At the ML-r2SCAN+U shifted to the HSE06 gap level, VGdTeO6 (#15) shows a refractive index at 589 nm of 2.25.
At the ML-r2SCAN level, TiZnSb2 (#38) shows a lowest plasma frequency of 2.39 eV.
At the ML-r2SCAN+rVV10 level, Fm-3m Ar(111) on P21/c As2S3(010) shows an interface dipole of -0.14 eV.
At the ML-r2SCAN level, CsRbF3 (#225) shows an elastic constant (C44) of 6.6 GPa.
At the ML-r2SCAN level, Mg3Al2InBi6Pd12 (R-3m) shows a lowest plasma frequency of 3.85 eV.
According to ML-r2SCAN+rVV10, CsZn4Fe5S12 (P1) (at 300 K) has an isochoric heat capacity of 1.72 MJ/(m³ K).
At the ML-r2SCAN level, Sr2Pd4NbGa3 (#115) shows an elastic constant (C33) of 122 GPa.
At the ML-r2SCAN level, RbFrO2 (#47) shows a hydrostatic bulk modulus of 29 GPa.
According to ML-r2SCAN + spin-orbit coupling, C2H4P2O4 (#2) has a valence spin splitting of 0.00 meV.
According to ML-r2SCAN, NaCu2Sn2 (#8) has a cohesive energy of 3.13 eV/atom.
According to ML-r2SCAN+U, the (111) face of SrMg2VF8 (#65) has a filled surface states above valence top of 0.278 eV.
According to ML-r2SCAN+rVV10, an antifluorite K2Te(110)/trigonal SrMg2Bi2(0001) stack has an interface dipole of -1.19 eV.